Estimates for ideal, clean interfaces

ML-r2SCAN+rVV10 run on CuAu(001)/ThRh3(110) finished: work of separation = 4.13 J/m²
ML-r2SCAN+rVV10 run on Ni3N(0001)/Pd(110) finished: work of separation = 3.73 J/m²
ML-r2SCAN+rVV10 run on RbN3(001)/ZnF2(100) finished: work of separation = 0.5 J/m²
ML-r2SCAN+rVV10 run on NbP(101)/ZnSe(100) (remark: this method failed a lab check: work of separation) finished: work of separation = 1.71 J/m²
ML-r2SCAN+rVV10 run on R-3m Ba3Nb2O8(0001) on P63/mmc K3Bi(0001) finished: work of separation = 0.94 J/m²
ML-r2SCAN+rVV10 run on ZrGe2(010)/NbRu(111) finished: work of separation = 4.22 J/m²
ML-r2SCAN+rVV10 run on PdCoO2(01−11)/TiAl(101) interface (remark: this method has passed no lab check, and failed one on pairs that react) finished: work of separation = 4.59 J/m²
ML-r2SCAN+rVV10 run on Ag(100)/ScPdSb(110) (remark: this method failed a lab check: work of separation) finished: work of separation = 1.84 J/m²
ML-r2SCAN+rVV10 run on YPd3(111)/Sr3V2O8(0001) (remark: this method failed a lab check: work of separation) finished: work of separation = 1.61 J/m²
ML-r2SCAN+rVV10 run on P4/nmm ThOS(001) on Pm-3m BaSnO3(110) finished: work of separation = 1.48 J/m²
ML-r2SCAN+rVV10 run on R-3c Ti2O3(0001) on Cmcm Hf3AlN(010) finished: work of separation = 3.09 J/m²
ML-r2SCAN+rVV10 run on Pm-3m TbHg(100) on F-43m ZnTe(110) (remark: this method failed a lab check: work of separation) finished: work of separation = 1.88 J/m²
ML-r2SCAN+rVV10 run on PbClF(001)/HgF2(100) finished: work of separation = 0.83 J/m²
ML-r2SCAN+rVV10 run on TaAs2(20-1)/BaMg2As2(10-11) (remark: this method failed a lab check: work of separation) finished: work of separation = 0.82 J/m²
ML-r2SCAN+rVV10 run on MoB2(10-11)/YB4(100) finished: work of separation = 3.68 J/m²
ML-r2SCAN+rVV10 run on trigonal SiO2(01-11)/Ca3PN(110) finished: work of separation = 1.53 J/m²
ML-r2SCAN+rVV10 run on CeO2(111)/KHoS2(0001) finished: work of separation = 0.39 J/m²
ML-r2SCAN+rVV10 run on LaCuO3(01-12)/Ag2O3(010) (remark: this method failed a lab check: work of separation) finished: work of separation = 2.47 J/m²
ML-r2SCAN+rVV10 run on Nb4AlC3(0001)/Tb(0001) finished: work of separation = 3.16 J/m²
ML-r2SCAN+rVV10 run on β-W(110)/Cd(0001) finished: work of separation = 2.75 J/m²
ML-r2SCAN+rVV10 run on YB12(110)/Cu3Au(110) finished: work of separation = 3.22 J/m²
ML-r2SCAN+rVV10 run on WB2(10-12)/Li(110) finished: work of separation = 2.8 J/m²
ML-r2SCAN+rVV10 run on Sc2C(01-11)/BaSnF6(11-20) (remark: this method failed a lab check: work of separation) finished: work of separation = 3.48 J/m²
ML-r2SCAN+rVV10 run on ScS(100)/hexagonal NbN(10-11) finished: work of separation = 2.69 J/m²
ML-r2SCAN+rVV10 run on Ca(100)/ScPt3(100) finished: work of separation = 3.42 J/m²
ML-r2SCAN+rVV10 run on LiZn(110)/Pd(100) finished: work of separation = 3.69 J/m²
ML-r2SCAN+rVV10 run on RuO2(100)/SrS(100) (remark: this method failed a lab check: work of separation) finished: work of separation = 0.69 J/m²
ML-r2SCAN+rVV10 run on HfH2(112)/Sn(101) finished: work of separation = 1.82 J/m²
ML-r2SCAN+rVV10 run on SrRuO3(010)/SrWO4(001) (remark: this method failed a lab check: work of separation) finished: work of separation = 1.52 J/m²
ML-r2SCAN+rVV10 run on hexagonal CdS(0001)A/hexagonal MoS2(0001) finished: work of separation = 0.28 J/m²
ML-r2SCAN+rVV10 run on R-3m Bi2Te3(0001) on P63mc CdBr2(0001) [4H polytype] finished: work of separation = 0.18 J/m²
ML-r2SCAN+rVV10 run on Cu2ZnGeS4(001)/MgS(100) finished: work of separation = 0.8 J/m²